Machine-learning estimates, not calculations

N-terminated δ-MoN-structured MoN(11−20) with a Bi(0001) overlayer by ML-estimated r²SCAN+rVV10 (remark: this method has passed no lab check, and failed one on pairs that react) => separation work 0.52 J/m^2
Pm-3m TiRe(100) on Fd-3m SrPd2(100) by ML-estimated r²SCAN+rVV10 => ideal work of separation (W_sep) 3.21 J/m^2
monoclinic MoO2(10-1)/PtF4(100) by ML-estimated r²SCAN+rVV10 (remark: this method failed a lab check: work of separation) => ideal work of separation (W_sep) 1.48 J/m^2
TbAs(100)/InGaO3(11-20) by ML-estimated r²SCAN+rVV10 (remark: this method failed a lab check: work of separation) => ideal work of separation (W_sep) 1.79 J/m^2
AgInO2(01-12)/KTaO3(110) by ML-estimated r²SCAN+rVV10 => ideal work of separation (W_sep) 1.11 J/m^2
I4/mcm Mo5Si3(100) on P-3m1 Nd2O2S(0001) by ML-estimated r²SCAN+rVV10 (remark: this method failed a lab check: work of separation) => ideal work of separation (W_sep) 1.46 J/m^2
LaPd3(100)/GaSb(100) by ML-estimated r²SCAN+rVV10 (remark: this method failed a lab check: work of separation) => ideal work of separation (W_sep) 2.88 J/m^2
bcc W(111)/PtIn2(111) by ML-estimated r²SCAN+rVV10 => ideal work of separation (W_sep) 3.94 J/m^2
LaSe(100)/Mg3Sb2(10-11) by ML-estimated r²SCAN+rVV10 (remark: this method failed a lab check: work of separation) => ideal work of separation (W_sep) 1 J/m^2
Cu3Ge(100)/PtTe(0001) by ML-estimated r²SCAN+rVV10 => ideal work of separation (W_sep) 1.08 J/m^2
R-3m Y2C(10-14) on Fm-3m Ag(110) by ML-estimated r²SCAN+rVV10 => ideal work of separation (W_sep) 1.89 J/m^2
TiN(100)/YInO3(10-10) by ML-estimated r²SCAN+rVV10 (remark: this method failed a lab check: work of separation) => ideal work of separation (W_sep) 1.32 J/m^2
P6/mmm NbB2(0001) on P63/mcm Hf5Si3(0001) by ML-estimated r²SCAN+rVV10 => ideal work of separation (W_sep) 5.01 J/m^2
Au(100)/Cs2S(100) by ML-estimated r²SCAN+rVV10 (remark: this method failed a lab check: work of separation) => ideal work of separation (W_sep) 0.54 J/m^2
CoPt(001)/Ta4AlC3(0001) by ML-estimated r²SCAN+rVV10 => ideal work of separation (W_sep) 5.78 J/m^2
AuSn4(001)/IrO2(100) by ML-estimated r²SCAN+rVV10 => ideal work of separation (W_sep) 2 J/m^2